Estimated by a model fitted to DFT

alpha-quartz SiO2 (space group P3221), S on O's site next to interstitial F by estimated DFT-HSE06 (remark: shallow levels aren't counted) => (0/1+) thermodynamic transition level above the valence band edge 2.8 eV
c-BN, Cr at an interstitial site adjacent to O at an interstitial site by ML-predicted DFT-HSE06 (remark: shallow levels aren't counted) => (1−/0) thermodynamic transition level above the valence band edge 4.17 eV
monoclinic O₂Zr, Y substituting for Zr adjacent to an O self-interstitial by ML-DFT-HSE06 (remark: shallow levels aren't counted) => (1−/1+) thermodynamic transition level above the valence band edge 1.24 eV
sinoite (N₂OSi₂), F substituting for O adjacent to Ni at an interstitial site by surrogate DFT-HSE06 => Eb (positive if bound) for F_O (q = +1) + Niᵢ (q = 0) → (F_O–Niᵢ) (q = +1) 0.55 eV
rhombohedral AlLaO₃ (space group R3̄c, rhombohedral), Ag substituting for Al adjacent to N substituting for O by surrogate DFT-HSE06 => Eb (positive if bound) for Ag_Al (q = 0) + N_O (q = +3) → (Ag_Al–N_O) (q = +3) 1.63 eV
GeSi (space group F4̄3m, cubic), Srᵢ migration, ordered zinc-blende, charge state +2 by ML-DFT-r2SCAN => migration barrier 1.62 eV
cubic O₃Sc₂ (space group Ia3̄, cubic), Cl substituting for O adjacent to Cl at an interstitial site by ML-predicted DFT-HSE06 (remark: shallow levels aren't counted) => (0/1+) thermodynamic transition level below the conduction band edge 2.21 eV
AlN, Br substituting for N adjacent to Ge substituting for Al by surrogate DFT-HSE06 => Eb (positive if bound) for neutral defects 1.8 eV
hexagonal La₂O₃, F substituting for O adjacent to N at an interstitial site by surrogate DFT-HSE06 => Eb (positive if bound) for F_O (q = 0) + Nᵢ (q = -1) → (F_O–Nᵢ) (q = -1) 0.66 eV
alpha-Al2O3 (space group R-3c), Zn on Al's site next to interstitial Al by ML-estimated DFT-HSE06 (remark: shallow levels aren't counted) => (0/2+) thermodynamic transition level below the conduction band edge 1.64 eV
4H-CSi, Bi substituting for C adjacent to Mg substituting for Si by estimated DFT-HSE06 => Eb (positive if bound) for n-type limit, EF = Ec 0.63 eV
cassiterite (O₂Sn), Si substituting for O adjacent to Ti substituting for Sn by surrogate DFT-HSE06 (remark: shallow levels aren't counted) => (1−/0) thermodynamic transition level below the conduction band edge 0.17 eV
cubic O₃Y₂ (space group Ia3̄, cubic), B substituting for Y adjacent to C at an interstitial site by ML-DFT-HSE06 => Eb (positive if bound) for n-type limit, EF = Ec 0.83 eV
GeO2 (space group P42/mnm), Mn migration by the vacancy mechanism, rutile, on Ge's site, paired with a vacancy of Ge, charge -3 by ML-predicted DFT-r2SCAN => migration barrier 3 eV
tetragonal O₃SrTi, Sn substituting for Sr adjacent to Cu at an interstitial site by estimated DFT-HSE06 => Eb (positive if bound) for Sn_Sr (q = +2) + Cuᵢ (q = +1) → (Sn_Sr–Cuᵢ) (q = +3) 0.31 eV
diamond cubic Si (space group Fd-3m), Mg on Si's site next to P on Si's site by surrogate DFT-HSE06 => Eb (positive if bound) for neutral defects 1.97 eV
Ge, substitutional As adjacent to Fe at an interstitial site by surrogate DFT-HSE06 => Eb (positive if bound) for As_Ge (q = +1) + Feᵢ (q = +1) → (As_Ge–Feᵢ) (q = +2) -0.28 eV
OZn, diffusion of the Fe_Zn-V_Zn complex, charge state -3 by ML-DFT-r2SCAN => migration barrier 1.02 eV
MgO, diffusion of the Ge_Mg-V_Mg complex, charge state 0 by ML-estimated DFT-r2SCAN => migration barrier 2.59 eV
HfO₄Zr (space group Pc, monoclinic), Si substituting for Zr adjacent to F at an interstitial site, modeled as an ordered alloy by estimated DFT-HSE06 => Eb (positive if bound) for neutral defects 0.79 eV
O₄SiZr (space group I4₁/amd, tetragonal), Al substituting for Si adjacent to As substituting for O by estimated DFT-HSE06 (remark: shallow levels aren't counted) => (2+/4+) thermodynamic transition level above the valence band edge 1.6 eV
SeZn, Feᵢ migration, charge state 0 by ML-predicted DFT-r2SCAN => migration barrier 0.51 eV
zinc-blende AlAs (space group F-43m), P on Al's site next to interstitial F by ML-DFT-HSE06 => Eb (positive if bound) for n-type limit, EF = Ec 0.41 eV
tungstenite (S₂W) (space group P6₃/mmc, hexagonal), Ga substituting for W adjacent to O substituting for S by ML-predicted DFT-HSE06 (remark: shallow levels aren't counted) => (2−/1−) thermodynamic transition level above the valence band edge 0.59 eV
cubic AsB (space group F4̄3m, cubic), F substituting for As adjacent to N substituting for As by ML-DFT-HSE06 => Eb (positive if bound) for neutral defects 0.77 eV
2H-MoS₂ (space group P6₃/mmc, hexagonal), F substituting for S adjacent to Y substituting for Mo by ML-DFT-HSE06 => Eb (positive if bound) for p-type limit, EF = Ev 1.58 eV
monoclinic HfO₂, Na substituting for Hf adjacent to Sc substituting for Hf by surrogate DFT-HSE06 => Eb (positive if bound) for Na_Hf (q = +1) + Sc_Hf (q = -1) → (Na_Hf–Sc_Hf) (q = 0) 0.72 eV
GaSb, Tiᵢ migration, charge state +4 by surrogate DFT-r2SCAN => migration barrier 1.58 eV
β-Ga₂O₃, Y substituting for Ga adjacent to Zr substituting for Ga by ML-DFT-HSE06 => Eb (positive if bound) for neutral defects 0.07 eV
GaN, H at an interstitial site adjacent to Ni at an interstitial site by ML-predicted DFT-HSE06 => Eb (positive if bound) for Hᵢ (q = -1) + Niᵢ (q = 0) → (Hᵢ–Niᵢ) (q = -1) 0.56 eV
rutile (O₂Ti), Nb substituting for Ti adjacent to vanadium at an interstitial site by ML-estimated DFT-HSE06 => Eb (positive if bound) for Fermi level at the host's own trapped hole's level 0.03 eV
GaInO₄Zn (space group P2/m, monoclinic), Siᵢ migration, ordered crystalline, charge state 0 by surrogate DFT-r2SCAN => migration barrier 0.83 eV